Read every value below as a machine-learned estimate of what the stated method would give, not as a calculation or measurement. Some random noise has been added.

Within the ML-predicted r2SCAN approximation, the minimum segregation energy (interface minus semiconductor interior, at the most favourable site) for the Cr/Ge(111) heterointerface hosting the Bi_Ge substitutional defect (remark: an idealized interface) takes the value -1.1 eV.
Next is Au(001) on Y2SiO5(-111) with fluorine at an areal density of 2.6 nm^-2 trapped beneath the film (remark: this method failed a lab check: a work of adhesion's change between two substrates), where ML-predicted r2SCAN+rVV10 puts the work of separation (relaxed separated slabs minus the joined interface, per unit area, with the impurity on its preferred side) at 1.8 J/m2.
The value we adopt for the ML-predicted HSE06 total binding energy of a vacant site bordered by two Sb and one S in substitutional positions in α-Ge (remark: all defects neutral) is 5.4 eV.
Note on the NiAl(110)/N-ended Ta2N(-12-11) boundary decorated with 0.19 ML of magnesium (remark: this method has passed no lab check, and failed one on pairs that react): relaxed separation work (lower of the values for leaving the impurity on the film or on the substrate) with ML-predicted r2SCAN+rVV10 is about 2.3 J/m2.
The ML-predicted HSE06 number for the binding energy of the complex (neutral defects, energy released on pairing) of a complex of a lanthanum atom occupying a strontium lattice site and a sodium atom occupying a strontium lattice site in tetragonal strontium titanium trioxide is 3.3 eV.
Evaluating the relaxed work of separation (cost per unit area of detaching the film, with the impurity on the more favourable face) for Ag(111) on ZrN(001) with 0.93 ML of fluorine trapped beneath the film (remark: this method has passed no lab check, and failed one on pairs that react) with ML-predicted r2SCAN+rVV10 gives 0.82 J/m2.
The table lists the ML-predicted r2SCAN work of separation for the RuAl(110)/TaB(111) boundary decorated with a sheet density of 7.9e14 nitrogen atoms per cm² (remark: not checked against measurements) as 2.7 J/m2.
